Estimates for ideal, clean interfaces

Within ML-estimated r2SCAN+rVV10, P63/mmc Ti3Al(10-10) on Fm-3m ZrC(100) is found to have a W_sep of 3 J/m2.